Compound & Symmetry & Case & Functional & Remark & Result \\
\hline
Sc2Pt on Si(001), with segregated La & - & - & ML-DFT (r2SCAN) & - & interface energy -0.04 J/m² \\
Ra2MnPb2O7 & P-421m & (201) surface & an ML model of the study of adsorption in HSE06 (starting from r2SCAN+rVV10's structures) & - & adsorption energy of H by HSE06 -1.02 eV \\
glassy Ge43Te26Se31 & - & - & ML-r2SCAN+rVV10 & a learned potential made the glass & formation energy -0.05 eV/atom \\
Ba5InZn2 & I4/mcm & - & ML-DFT (r2SCAN) & - & plasma frequency 1.61 eV \\